Values estimated by a neural network for known or invented materials (not first-principles results):

ML-r2SCAN+U predicts that Cd3Si2GeH6O12 (space group P-3m1) has a m_h* of 4 mₑ.

ML-r2SCAN with HSE06 band edges gives N-site C (C_N) in cubic Zr₃N₄ (space group I-43d, no. 220) (remark: further charges may be stable) a (0/1+) CTL above the VBM of 0.3 eV.

ML-r²SCAN predicts that LiGaSrF6 (space group P312) has a m_e* of 0.6 mₑ.

ML-r2SCAN with HSE06 band edges gives O-site N (N_O) in orthorhombic SrCa(CO₃)₂ (space group Pmc2₁, no. 26) (remark: further charges may be stable) a (1-/0) CTL above the VBM of 2.9 eV.

ML-r2SCAN+rVV10 gives the Pm-3n Nb₃Ge(110)/R-3c Zr₃O(10-11) interface (remark: this method failed a lab check) a work of separation (WoS) of 4.0 J m-2.

ML-r2SCAN+rVV10 gives monolayer GaSe on Ag(100) a work per unit area to rigidly separate the interface of 0.5 J m-2.

ML-r²SCAN predicts that ScIn₃ deposited on GaAs(110) has an interface energy of 0.4 J m-2.

ML-HSE06 predicts that 59.2SiO₂–20.4Ta₂O₅–14.8Al₂O₃–5.6Y₂O₃ glass (mol%) (remark: a learned potential made the glass) has a predicted band gap including tail states of 5.1 eV.

ML-r2SCAN+rVV10 predicts that As₁₃Ge₁₃S₇₄ glass (remark: a learned potential made the glass) has a ΔE_f of -0.1 eV/atom.

ML-HSE06 gives triclinic ErY₂MoO₆ (space group P1, no. 1) (remark: 4f levels left out) a predicted bandgap of 3.2 eV.

ML-HSE06 gives tetragonal SrCuTeF(101) surface (space group P4/nmm, no. 129) (from the bulk band edges) an ionisation energy of 4.1 eV.

ML-r2SCAN+rVV10 with HSE06 band edges predicts that R-3m Ba₂PCl(0001) on a P4₂/mcm AgTaF₆(001) substrate has a valence band offset E_v(film) − E_v(substrate) of 4.1 eV.

ML-r²SCAN gives the (114) surface of NaB3P2S2 (space group P-4m2) an ionisation energy of 4.8 eV.

ML-r²SCAN gives triclinic Ag₂SrAuF₆ (space group P1, no. 1) a m_h* of 10 mₑ.

ML-r2SCAN+rVV10 predicts that hexagonal Ni₃Mo₄N₆ (space group P-6m2, no. 187) has a shear modulus G of 151 GPa.

ML-r²SCAN gives orthorhombic MgPdIn₄(100) surface (space group Cmcm, no. 63) a γ_surf of 0.7 J m-2.